- PdMoO4 (C2/c): ML-r2SCAN, without spin-orbit coupling, over all directions effective mass of electrons 3 mₑ
- monoclinic Ni3TeO6 (P21/c, #14): ML-vdW-DF-cx enthalpy of formation -1.1 eV atom⁻¹
- NbH2 on Si(111), with segregated Ag: ML-r2SCAN with HSE06 band edges (remark: this method failed a lab check) φ_Bn 0.4 eV
- ML MoSi2N4/Ga (010): ML-r2SCAN+rVV10 with HSE06 band edges (remark: this method failed a lab check) φ_Bn 0.8 eV
- RhMgP2O7 (C2): ML-r²SCAN shear modulus 68 GPa
- rhombohedral TlErS2 (0001)/tetragonal Sr3SiO5 (110) junction: ML-r2SCAN+rVV10 (remark: this method failed a lab check) W_sep 0.7 J/m²
- bcc Mo (111)/tetragonal AlGaAs2 (100) [zincblende (110)] interface: ML-r2SCAN+rVV10 with HSE06 band edges (remark: this method failed a lab check) φ_Bn 0.8 eV
- Zr5Pb3 on an AlSb (110) substrate: ML-r²SCAN interfacial energy σ 0.2 J/m²